Mg in Ag at 650 K by ML-r²SCAN => Gibbs free energy of grain boundary segregation -0.13 eV
Hf impurity in Ni at T = 750 K by ML-r²SCAN => Gibbs free energy of grain boundary segregation -0.88 eV
C in Co at 850 K by ML-r²SCAN => Gibbs free energy of grain boundary segregation -0.65 eV
Si impurity in Co at T = 600 K by ML-r²SCAN => Gibbs free energy of grain boundary segregation -0.29 eV
H impurity in Cu at T = 900 K by ML-r²SCAN => Gibbs free energy of grain boundary segregation -0.19 eV
Tc impurity in Cu at T = 800 K by ML-r²SCAN => Gibbs free energy of grain boundary segregation -0.29 eV
Au impurity in Ta at T = 700 K by ML-r²SCAN => Gibbs free energy of grain boundary segregation -0.53 eV
Sr impurity in Ag at T = 550 K by ML-r²SCAN => Gibbs free energy of grain boundary segregation -0.92 eV
Sr in Ti at 700 K by ML-r²SCAN => Gibbs free energy of grain boundary segregation -0.48 eV
Al impurity in Pt at T = 400 K by ML-r²SCAN => Gibbs free energy of grain boundary segregation -0.05 eV
Sn impurity in Al at T = 450 K by ML-r²SCAN => Gibbs free energy of grain boundary segregation -0.67 eV
Hf impurity in Ag at T = 500 K by ML-r²SCAN => Gibbs free energy of grain boundary segregation -0.10 eV
Br impurity in Cu at T = 550 K by ML-r²SCAN => Gibbs free energy of grain boundary segregation -1.14 eV
Co impurity in Pt at T = 550 K by ML-r²SCAN => Gibbs free energy of grain boundary segregation 0.04 eV
Cl impurity in Ta at T = 550 K by ML-r²SCAN => Gibbs free energy of grain boundary segregation -1.94 eV
V impurity in Al at T = 700 K by ML-r²SCAN => Gibbs free energy of grain boundary segregation -0.22 eV
Cr impurity in Au at T = 750 K by ML-r²SCAN => Gibbs free energy of grain boundary segregation -0.10 eV
Rh impurity in Cu at T = 500 K by ML-r²SCAN => Gibbs free energy of grain boundary segregation -0.13 eV
N impurity in Ta at T = 400 K by ML-r²SCAN => Gibbs free energy of grain boundary segregation -1.34 eV
Bi impurity in Ag at T = 850 K by ML-r²SCAN => Gibbs free energy of grain boundary segregation -0.30 eV
Ge impurity in HCP Co at T = 400 K by ML-r²SCAN => Gibbs free energy of grain boundary segregation -0.30 eV
Te impurity in Rh at T = 800 K by ML-r²SCAN => Gibbs free energy of grain boundary segregation -0.90 eV
O impurity in HCP Co at T = 400 K by ML-r²SCAN => Gibbs free energy of grain boundary segregation -0.91 eV
Al impurity in Mo at T = 900 K by ML-r²SCAN => Gibbs free energy of grain boundary segregation -0.22 eV